Estimates from a network trained on simulations:

ML-HSE06 gives CsEu2BiI2 (space group P-1) an estimated energy gap of 1.38 eV.
ML-HSE06 predicts that PbAu2O2 (space group I41/amd) has an estimated energy gap of 1.59 eV.
ML-HSE06+D3 gives Ba5Al5Sb5Te3Se2 (space group P21) an estimated energy gap of 1.68 eV.
ML-HSE06 predicts that FeGaIr4 (space group Pmmm) has an estimated energy gap of 0.00 eV.
ML-HSE06 predicts that SrMg21H4O21F6 (space group P-3m1) has an estimated energy gap of 5.80 eV.
ML-PBE0 gives olivine-type NaErGeO4 (remark: 4f levels left out) an estimated energy gap of 6.32 eV.
ML-HSE06 gives RbK4NaIn2NHS5 (space group P1) an estimated energy gap of 3.12 eV.
ML-HSE06 predicts that Hf6Al4GaN13 (space group C2221) has an estimated energy gap of 2.14 eV.
ML-HSE06 gives BaCaYSbO6 (space group F-43m) an estimated energy gap of 5.54 eV.
ML-HSE06 gives Sr3Al2Hf2SiO12 (space group I41/acd) an estimated energy gap of 6.00 eV.
ML-HSE06 gives Ca4Nb2O9 (space group P1) an estimated energy gap of 5.04 eV.
ML-HSE06 predicts that CaYAgTe3 (space group P21/m) has an estimated energy gap of 1.11 eV.